Ia-3 Gd2O3(110) on I-42d CuGaSe2(110); ML-r2SCAN+rVV10 with HSE06 band edges (remark: 4f levels left out); hole barrier from Gd2O3 into CuGaSe2 -2.67 eV
P6_3cm YInO3(10-10) grown on P6_3/mmc MoTe2(0001); ML-r2SCAN+rVV10 with HSE06 band edges; hole barrier from YInO3 into MoTe2 -1.20 eV
Fm-3m NiO(100) on R-3c LaAlO3(01-12); ML-r2SCAN+rVV10 with HSE06 band edges; hole barrier from NiO into LaAlO3 0.53 eV
P-3m1 PtS2(0001) on P63mc ZnO(0001)B, fit 4; ML-r2SCAN+rVV10 with HSE06 band edges; hole barrier from PtS2 into ZnO 0.04 eV